Estimates for ideal, clean interfaces

Crystal; Method; Remark; Work of separation [J/m²]
I4/mmm In(001) on P4/nmm SmSF(001); ML-predicted r2SCAN+rVV10; this method failed a lab check: work of separation; 0.63
I41md TaAs(001) on Pnma TiSi(110); ML-predicted r2SCAN+rVV10; -; 3.25
Ag(100)/Bi2O2Te(112); ML-predicted r2SCAN+rVV10; this method failed a lab check: work of separation; 1.03
Pm-3m SmRh(111) on P63/mmc TaS2(0001); ML-predicted r2SCAN+rVV10; -; 2.49
Pmmn RuB2(110) on Cmcm ZrSi2(010); ML-predicted r2SCAN+rVV10; -; 3.54
Ta2B(001)/FeAl3Si2(001); ML-predicted r2SCAN+rVV10; -; 4.39
Be(0001)/PtIn2(111); ML-predicted r2SCAN+rVV10; -; 1.71
hexagonal Co(10-10)/HfGeTe4(010); ML-predicted r2SCAN+rVV10; this method failed a lab check: work of separation; 1.19
Ca(111)/FeSn(20-21); ML-predicted r2SCAN+rVV10; -; 1.87
BaMoO4(001)/tetragonal BaTiO3(100); ML-predicted r2SCAN+rVV10; -; 1.18
I4/mcm Cr5B3(001) on F-43m AlAs(100); ML-predicted r2SCAN+rVV10; this method failed a lab check: work of separation; 4.08
LaH2(111)/Fe3Al2Si4(010); ML-predicted r2SCAN+rVV10; -; 2.12
Al(111)/CuAlS2(103); ML-predicted r2SCAN+rVV10; this method failed a lab check: work of separation; 1.11
Pmmn Cu3Ge(100) on I41/a SrMoO4(101); ML-predicted r2SCAN+rVV10; this method failed a lab check: work of separation; 0.48
Cmcm BaPd(010) on Imma SiB3(100); ML-predicted r2SCAN+rVV10; this method failed a lab check: work of separation; 2.25
P6/mmm TaB2(10-12) on P-1 Fe3Al2Si3(001); ML-predicted r2SCAN+rVV10; this method failed a lab check: work of separation; 4.42
In4Se3(100)/K2PtS2(001); ML-predicted r2SCAN+rVV10; -; 0.42
Pm-3m TiRu(110) on P42/nmc Nb4O5(101); ML-predicted r2SCAN+rVV10; -; 3.01
P4/nmm InBi(102) on Pm-3m NiAl(110); ML-predicted r2SCAN+rVV10; -; 1.39
RbGeI3(100)/ZnIn2Se4(100); ML-predicted r2SCAN+rVV10; -; 0.56
YbIn(100)/RbHoSe2(10-14); ML-predicted r2SCAN+rVV10; this method failed a lab check: work of separation; 1.03
Zn(0001)/W5Si3(101) stack; ML-predicted r2SCAN+rVV10; this method has passed no lab check, and failed one on pairs that react; 2.65
P21/m TaSe3(10-1) on Im-3m Fe(110); ML-predicted r2SCAN+rVV10; -; 1.62
HfGe2(021)/Te3SeO8(001); ML-predicted r2SCAN+rVV10; this method failed a lab check: work of separation; 0.42
hexagonal NbN(10-12)/K3Sb(0001); ML-predicted r2SCAN+rVV10; this method failed a lab check: work of separation; 1.15
Fm-3m Ni(100) on P6/mmm YSi2(11-20); ML-predicted r2SCAN+rVV10; -; 3.79
HfRu(110)/Y2BiO2(001); ML-predicted r2SCAN+rVV10; -; 2.52
P63/mmc Tl(10-10) on Cmcm V2B3(010); ML-predicted r2SCAN+rVV10; -; 2.27
Hf(0001)/HfSiO4(100) stack; ML-predicted r2SCAN+rVV10; this method failed a lab check: a work of adhesion's change between two substrates; 1.72
LaAsTe(001)/As2S3(010); ML-predicted r2SCAN+rVV10; -; 0.46
Pt(100)/YB6(111); ML-predicted r2SCAN+rVV10; -; 3.76
Sb(0001) on BN(0001) (layered boron nitride structure); ML-predicted r2SCAN+rVV10; this method failed its lab check; 0.24